WB2 on Si(110) was studied in ML-r2SCAN, where its interface energy equals 1.50 J/m2.